At the ML-DFT (r2SCAN) level, Sc4GeCBi (space group Cmcm) shows an unscreened Drude plasma energy of 2.25 eV. According to ML-r2SCAN+rVV10, lanthanum tin telluride (La5SnTe4) (space group R3m) has an unscreened Drude plasma energy of 3.29 eV. According to ML-r2SCAN+rVV10, MnIn4Sn2Te2Se8 (space group R3m) has an unscreened Drude plasma energy of 1.70 eV. According to ML-r2SCAN+rVV10, Sr2InMgBi2 intermetallic (space group P-6m2) has an unscreened Drude plasma energy of 2.41 eV.